Crystal, Symmetry, System, Theory, Remark, Result
IrWZr2, Pmma, -, ML-r²SCAN, -, R at λ = 450 nm 52.9 %
AlNaO6Pb2, R3, -, ML-r2SCAN + SOC, -, spin-splitting energy ΔE (VB) 15.60 meV
glassy SiO2-GeO2-Al2O3 (molar ratio 75.6:20.7:3.6), -, -, ML-r2SCAN with HSE06's shift, a learned potential made the glass; this method failed a lab check, n at 633 nm 1.498
As2K3Te4, P21/c, -, ML-r2SCAN and r2SCAN+rVV10, -, max. polar LO freq. 245 cm^-1
K4NpS8Y3, R-3m, -, ML-r²SCAN, -, E_coh 4.87 eV per atom
TiO2, P-3m1, "interstitial O, in the growth that favours it most", ML-r2SCAN+rVV10 with HSE06 band edges, further charges may be stable, E_form at the VBM (q = +2) 0.19 eV
ClF15H10NO, P-1, -, ML-r2SCAN+rVV10, -, electron DOS effective mass 16.6 m0
Ti6Ge5 (110) on top of Zr3AlN (001), -, -, ML-r2SCAN+rVV10, -, minimum interfacial distance 2.45 Å